Neural-network predictions for real and hypothetical materials.

[an ML model of a learned potential] amorphous As23Si10Sb8S59: mass per unit volume = 2.79 g cm⁻³
[ML-r²SCAN] BCaO4Y (P-1) (remark: without LO-TO splitting): highest-frequency Γ mode without LO–TO splitting = 1319 cm-1
[ML-r2SCAN+rVV10 with HSE06 band edges] TiAl(101) on SiO2(110) (rutile structure): φBn = 3.37 eV
[ML-HSE06 + spin-orbit coupling] Ge/AlxGa1−xAs (x = 0.75) heterojunction on a (001) GaAs substrate (remark: this method failed a lab check): VBM of Ge relative to Al0.75Ga0.25As = 1.07 eV
[ML-r2SCAN+rVV10 with HSE06 band edges] α-AlAsO4(01-12) on a cubic CdF2(111) substrate: VBM of AlAsO4 relative to CdF2 = 0.95 eV
[ML-r²SCAN] Mg2O7Ta2 (C2/c): r2SCAN electronic dielectric constant = 3.12
[ML-r2SCAN with HSE06's shift] amorphous Hf68Zr20Co7Ta5 oxynitride with 39% N (remark: a learned potential made the glass; this method failed a lab check): predicted Tauc band gap = 3.26 eV
[ML-r2SCAN+rVV10] R-3m PtCoO2(01-12) on Cmcm LaRh(111) (remark: this method failed a lab check): work of interfacial separation = 2.67 J m⁻²
[ML-r2SCAN+rVV10] FITe (C2/m): average electron effective mass = 0.41 m_e
[ML-r2SCAN+rVV10] Ba2HfSe2Te2 (I4/mmm): average electron effective mass = 0.255 m_e
[ML-r²SCAN] Ir2Ni3Rh7Si2(001) (Immm): WF = 4.79 eV
[ML-r²SCAN] Co2La2O8ThZn(001) (P4/mmm): VBM depth below vacuum = 3.94 eV
[ML-r²SCAN] amorphous La2O3-SrO-SiO2 (33.8 mol% SrO and 31.1 mol% SiO2, balance La2O3) (remark: a learned potential made the glass): ΔE_form = -3.40 eV/atom
[ML-HSE06] Au3NbS4 (P-43m), point defect V_S (remark: further charges may be stable): trap level Et − Ev (0/1−) = 1.74 eV
[ML-r²SCAN] CuMnZr2 (P4/mmm): resistivity ρ at 300 K = 39.8 micro-ohm cm
[ML-r²SCAN] HfNbPd6 (Pmm2): bulk modulus B = 202 GPa
[ML-HSE06] NdPS (Pnma), point defect F_S (remark: further charges may be stable; 4f levels left out): trap level Et − Ev (1+/0) = 0.73 eV
[ML-r²SCAN] Ca6N2Te3(11-20) (R-3c): VBM depth below vacuum = 4.24 eV
[ML-r2SCAN+rVV10] P6Se18Zn4 (C2/m), point defect V_Se[0], Se-rich growth conditions: E_form = 0.59 eV
[ML-r2SCAN+rVV10] Mg4Sb2O (I4/mmm): average electron effective mass = 0.235 m_e
[ML-r2SCAN with HSE06 band edges] GeSn (F-43m), vanadium at the Sn position, at the defect's most favorable μ limit (remark: further charges may be stable): defect formation energy at mid-gap = 1.93 eV
[ML-r2SCAN+rVV10 with HSE06 band edges] tetragonal Cu2WS4(001) on a cubic Gd2O3(110) substrate, lattice match 2 (remark: 4f levels left out): VBM of Cu2WS4 relative to Gd2O3 = -0.35 eV
[an ML model of the study of adsorption in HSE06 (starting from r2SCAN's structures)] Cu2Ga2Ge(0001) (P-3m1): NH3 adsorption energy (HSE06) = -0.56 eV
[ML-r2SCAN+rVV10] antimony telluroiodide (SbTeI) (P3m1): effective hole mass = 0.55 m_e
[ML-HSE06] RbCdCl3 (Pnma), O on Cl's site (remark: further charges may be stable): trap level Et − Ev (0/1−) = 2.16 eV
[ML-RPBE] As2S4Sr(110) (P1): DFT-RPBE adsorption energy E_ads of H = 0.46 eV
[ML-r²SCAN] Tb3P4 (I-43d), (310) surface: specific surface energy = 0.89 J m⁻²
[ML-r²SCAN] AuSb2Sr(100) (Cmcm): specific surface energy = 0.47 J m⁻²
[ML-r2SCAN with HSE06 band edges] HfPt3 on SiGe(110) (remark: this method failed a lab check): φBn = 0.73 eV
[ML-r2SCAN+rVV10] As6Ca4Mn2PdSr2(001) (C2/m): specific surface energy = 0.81 J m⁻²
[ML-r2SCAN+rVV10] Cd2GaSe6SnTe (P-1): predicted band gap Eg = 0.18 eV
[ML-r2SCAN+D3] amorphous S57As24Ge19 (remark: a learned potential made the glass): predicted band gap excluding tail states = 2.13 eV